Approximate values from a learned model:

1. PtZn contact on InP(100): ML-r2SCAN meta-GGA interfacial energy σ 0.76 J/m²
2. amorphous silicon yttrium oxynitride (Si0.87Y0.13O0.968N0.645): ML-HSE06 hybrid DFT (remark: a learned potential made the glass) predicted electronic gap counting tail states 4.46 eV
3. InBi(BO3)2 (R-3): ML-GW (G0W0@r2SCAN) predicted bandgap 5.49 eV
4. CaZnO2 (P-4m2): ML-r2SCAN meta-GGA optical permittivity ε_opt 3.67
5. YZrMo4 (F-43m): ML-r2SCAN meta-GGA room-temperature resistivity 20.4 μΩ·cm
6. Na2HgGeSe2S2 (Pc), (001) surface plane: ML-r2SCAN meta-GGA ionization energy 5.41 eV
7. SbIrF6 (P-1): ML-r2SCAN+rVV10 (remark: without LO-TO splitting) highest phonon wavenumber at q = 0 (without LO–TO splitting) 586 1/cm
8. Cs3Mn2FeF9 (P1), (100) surface plane, from the bulk band edges: ML-HSE06 hybrid DFT ionization energy 4.19 eV
9. C15 YPt2(100)/tetragonal Zr2Ni(101) stack: ML-r2SCAN+rVV10 (remark: this method failed a lab check) ideal work of separation (W_sep) 3.88 J/m²
10. CdAlAsSe (R3m), point defect O_As, in the growth that favours it most: ML-r2SCAN+rVV10 with HSE06 band edges (remark: further charges may be stable) midgap formation energy 2.92 eV
11. ScPt7Hg2 (C2/m), (100) surface plane: ML-RPBE H adsorption energy (RPBE) -0.15 eV
12. LiCuF3 (P63/mmc): ML-HSE06 hybrid DFT optical permittivity ε_opt 2.29